Crystal  Symmetry  Case  Method  Remark  Result
tetragonal LiAg2PSe4  I-4, no. 82  -  ML-r2SCAN  -  hole effective mass 0.98 mₑ
interface of potassium tantalate with CaSn0.75Ge0.25O3, (001) orientation, at the in-plane lattice constant of K0.5Ag0.5TaO3  -  -  an ML model of a dielectric-dependent hybrid+SOC  this method failed a lab check  conduction band step from KTaO3 to CaSn0.75Ge0.25O3 0.41 eV
monoclinic LiSr2MnN4  P21/m, no. 11  (10-1) face, from the bulk band edges  ML-r2SCAN  -  IP 2.54 eV
glassy In10Sb10S56Te24  -  -  ML-r²SCAN+rVV10  a learned potential made the glass  Young's modulus E 22.5 GPa
orthorhombic ScNiGa3  Pnma, no. 62  -  ML-r2SCAN  -  estimated band gap 0.00 eV
cubic lutetium oxide (100)/orthorhombic calcium scandate (001) interface  -  -  ML-r²SCAN+rVV10 with HSE06 band edges  -  valence band step from CaSc2O4 to Lu2O3 -0.02 eV
inverse spinel Zn2SnO4  P4122, no. 91  Cr_Zn  ML-DD-RSH-CAM  further charges may be stable  E(+/0) - E_VBM 4.13 eV
CaZn3As4O14  P21  neutral O vacancy, O-rich  ML-r2SCAN  -  formation energy E_f 1.94 eV